Q: What does ML-r2SCAN+rVV10 give for Tl2Pb2US6 [C2/m, no. 12]?
A: The predicted energy band gap is 1.09 eV.